These calculated values have been blurred a little, so none is exact.

The table lists the approximate dielectric-dependent hybrid with spin–orbit coupling conduction band offset (LaAlO₃ relative to La₀.₅Bi₀.₅AlO₃) for La0.5Bi0.5AlO3/LaAlO3 on LaAlO3(001) (remark: this method failed a lab check: barrier for electrons) as about 1.2 eV.
Entry for the β-AlIn₀.₂₅Ga₀.₇₅O₃–β-(Al₀.₁₂₅Ga₀.₈₇₅)₂O₃ heterointerface, pseudomorphic on β-Ga₂O₃(010): approximate dielectric-dependent hybrid with spin–orbit coupling conduction band offset (β-Al₀.₂₅Ga₁.₇₅O₃ relative to β-AlIn₀.₂₅Ga₀.₇₅O₃) = about -0.34 eV.
We consider the Ba₀.₅Pb₀.₅Hf₀.₇₅Sn₀.₂₅O₃–YLuO₃ heterointerface, pseudomorphic on Ba₀.₅Pb₀.₅Hf₀.₇₅Sn₀.₂₅O₃(001) (remark: this method failed a lab check: barrier for electrons), for which the approximate dielectric-dependent hybrid with spin–orbit coupling conduction band offset (YLuO₃ relative to Ba₀.₅Pb₀.₅Hf₀.₇₅Sn₀.₂₅O₃) is about 2.3 eV.
Note on the InP–In₀.₈₇₅Ga₀.₁₂₅P₀.₇₅Sb₀.₂₅ heterointerface, pseudomorphic on InAs(001): conduction band offset (In₀.₈₇₅Ga₀.₁₂₅P₀.₇₅Sb₀.₂₅ relative to InP) with approximate HSE06 with spin–orbit coupling is -0.11 eV.
The approximate HSE06 with spin–orbit coupling number for the conduction band offset (In₀.₈₁₂₅Al₀.₁₈₇₅As₀.₃₁₂₅Sb₀.₆₈₇₅ relative to In₀.₈₇₅Al₀.₁₂₅As₀.₁₂₅Sb₀.₈₇₅) of the In₀.₈₇₅Al₀.₁₂₅As₀.₁₂₅Sb₀.₈₇₅–In₀.₈₁₂₅Al₀.₁₈₇₅As₀.₃₁₂₅Sb₀.₆₈₇₅ heterointerface, pseudomorphic on InSb(001) (remark: a layer has next to no gap) is about -0.17 eV.
Modelling the AlAsP (25% P)–GaAsP (56.25% P) heterointerface, pseudomorphic on AlAs₀.₈₁₂₅P₀.₁₈₇₅(001) with approximate HSE06 with spin–orbit coupling, one finds that the conduction band offset (GaAs₀.₄₃₇₅P₀.₅₆₂₅ relative to AlAs₀.₇₅P₀.₂₅) is about 0.42 eV.
For the conduction band offset (In₀.₁₂₅Ga₀.₈₇₅As₀.₁₈₇₅P₀.₈₁₂₅ relative to Al₀.₁₂₅Ga₀.₈₇₅As) of the AlGaAs (12.5% Al)–In₀.₁₂₅Ga₀.₈₇₅As₀.₁₈₇₅P₀.₈₁₂₅ heterointerface, pseudomorphic on GaAs(001), approximate HSE06 with spin–orbit coupling yields about 0.3 eV.
Result for the CdS–ZnCdS (50% Zn) heterointerface, pseudomorphic on GaAs(001), approximate HSE06 with spin–orbit coupling level, conduction band offset (Zn₀.₅Cd₀.₅S relative to CdS): 0.47 eV.
For the conduction band offset (AlAs₀.₄₃₇₅Sb₀.₅₆₂₅ relative to In₀.₅Ga₀.₅As) for the InGaAs (50% In)–AlAsSb (56.25% Sb) heterointerface, pseudomorphic on InP(001), the approximate HSE06 with spin–orbit coupling value is about 0.8 eV.
Turning to the GaN–AlGaN (37.5% Al) heterointerface, pseudomorphic on GaN(0001), the approximate HSE06 with spin–orbit coupling conduction band offset (Al₀.₃₇₅Ga₀.₆₂₅N relative to GaN) amounts to about 0.31 eV.
For the GaAs–In₀.₆₂₅Ga₀.₃₇₅As₀.₁₂₅P₀.₈₇₅ heterointerface, pseudomorphic on GaAs(001), we find the approximate HSE06 with spin–orbit coupling conduction band offset (In₀.₆₂₅Ga₀.₃₇₅As₀.₁₂₅P₀.₈₇₅ relative to GaAs) to be 0.4 eV.
